Calculated results with some random noise added

| Compound | Space group | Case | Method | Remark | Result |
|---|---|---|---|---|---|
| zinc-blende SiGe | F-43m | B on Ge's site next to a vacancy of Ge, an ordered alloy | approximate HSE06 | B_Ge–v_Ge(0) can rearrange into a lower defect; v_Ge(0) can rearrange into a lower defect | binding energy associated with B_Ge(-1) + v_Ge(0) + h⁺ → B_Ge–v_Ge(0) 0.57 eV |
| wurtzite AlN | - | B in place of one Al atom next to Zr on the Al site | approximate HSE06 | some electrons of B_Al–Zr_Al(-2) may be the host's own | charge-conserving binding energy for B_Al(0) + Zr_Al(-1) + e⁻ → B_Al–Zr_Al(-2) 0.92 eV |
| monoclinic Ga2O3 | - | nearest-neighbour pair of Sn occupying one Ga site and interstitial H | approximate HSE06 | - | binding energy with pair and constituents neutral 0.01 eV |
| wurtzite GaN | - | Mg_Ga-Zn_Ga complex | approximate HSE06 | - | E_B (neutral) 0.32 eV |
| polar orthorhombic HfO2 | - | substitutional Ti on the Hf site directly beside a vacancy left by a missing O atom | approximate HSE06 | - | association energy for Ti_Hf(-1) + v_O(0) → Ti_Hf–v_O(-1) 0.02 eV |
| crystalline InGaZnO4, with Ga and Zn ordered in rows | - | Ga on Zn's site next to a vacancy of O | approximate HSE06 | - | binding energy when E_F lies at the valence band's top -0.45 eV |
| silicon | - | single In atom replacing Si as a nearest neighbour of Ga substituting for Si | approximate HSE06 | - | defect-pair binding energy for Ga_Si(-1) + In_Si(0) → Ga_Si–In_Si(-1) 0.65 eV |
| alpha-quartz SiO2 | P3221 | B on Si's site next to Mg on Si's site | approximate HSE06 | the host may rearrange around Mg_Si(0) | energy gain upon B_Si(0) + Mg_Si(0) → B_Si–Mg_Si(0) 2.77 eV |
| bixbyite In2O3 | - | first-neighbour pair formed by a vacancy left by a missing In atom and one N atom in place of a host O atom | approximate HSE06 | N_O(+5) may not be converged; v_In(+2) can rearrange into a lower defect; the host may rearrange around v_In(+2) | binding energy (Fermi level at the host's own trapped hole's level) 4.11 eV |
| α-SnO | P4/nmm | O vacancy beside substitutional Ga on the Sn sublattice | approximate HSE06 | - | binding energy associated with Ga_Sn(-1) + v_O(0) → Ga_Sn–v_O(-1) -0.25 eV |
| β-Si3N4 | - | complex of Al in place of one Si atom and substitutional C on the Si sublattice | approximate HSE06 | the host may rearrange around Al_Si–C_Si(+1) | binding energy for Al_Si(0) + C_Si(+1) → Al_Si–C_Si(+1) 1.03 eV |
| HfZrO4 | Pc | C in place of one O atom next to a Si_Hf substitution, an ordered alloy | approximate HSE06 | - | pair binding energy (C_O(+2) + Si_Hf(0) → C_O–Si_Hf(+2)) 2.98 eV |
| 4H-SiC | - | Be occupying one Si site with one Ge atom in place of a host Si atom as its nearest neighbour | approximate HSE06 | - | pair binding energy at total charge 0 -0.2 eV |
| θ-Al2O3 | - | one F atom in place of a host O atom with Ga at a site normally held by Al as its nearest neighbour | approximate HSE06 | - | binding energy (Fermi level at mid-gap) 0.07 eV |
| monoclinic ZrO2 | - | complex of a Mg_Zr substitution and substitutional nitrogen on the oxygen sublattice | approximate HSE06 | Mg_Zr–N_O(+5) has rearranged away from the named sites; Mg_Zr–N_O(+5) may not be converged | reaction energy gain for Mg_Zr(0) + N_O(+5) → Mg_Zr–N_O(+5) 3.2 eV |
| diamond-cubic Ge | Fd-3m | one Sn atom in place of a host Ge atom in the first coordination shell of one N atom in place of a host Ge atom | approximate HSE06 | - | binding energy for N_Ge(+1) + Sn_Ge(0) → N_Ge–Sn_Ge(+1) 1.03 eV |